Task: estimate the ML model of a learned potential result for non-crystalline Ge17As8Sb13Se62.
Answer: ρ_mass 4.40 g/cc

Task: estimate the ML model of a learned potential result for amorphous As63Y29Ti8 oxynitride with 17% N.
Answer: ρ_mass 4.44 g/cc

Q: What does an ML model of a learned potential give for non-crystalline Ge13Sb6Te64Se17?
A: The ρ_mass is 5.32 g/cc.

Q: What does an ML model of a learned potential give for non-crystalline 62SiO2·29SrO·9TiO2?
A: The ρ_mass is 3.05 g/cc.

Task: estimate the ML model of a learned potential result for non-crystalline As26Te23Se51.
Answer: ρ_mass 4.64 g/cc

Q: What does an ML model of a learned potential give for non-crystalline Ga16Si12Se72?
A: The ρ_mass is 3.91 g/cc.

Task: estimate the ML model of a learned potential result for non-crystalline 70.6SiO2·17.6La2O3·11.8TiO2.
Answer: ρ_mass 3.68 g/cc

Q: What does an ML model of a learned potential give for non-crystalline (Al2O3)0.69(La2O3)0.31?
A: The ρ_mass is 4.20 g/cc.